Estimates from a network trained on simulations for materials that may not exist

Phosphorus replacing tellurium (PTe) in Cu2CdSnTe4 [I-42m, #121] (growth conditions giving the lowest defect formation energy) was studied in ML-r²SCAN+rVV10 with HSE06 band edges (remark: further charges may be stable), where its formation energy with the Fermi level at midgap equals 0.79 eV.
Within ML-r²SCAN, the RuAl–InP(001) interface is found to have an interfacial energy γ of 0.67 J/m².
The (100) face of AlNb2Te4 [P21/c, #14] was studied in ML-r²SCAN+rVV10, where its surface energy per unit area equals 0.16 J/m².
The (0001) face of BaCa3Mg8 [R3m, #160] was studied in ML-RPBE, where its hydrogen adsorption energy calculated with the RPBE functional equals -0.39 eV.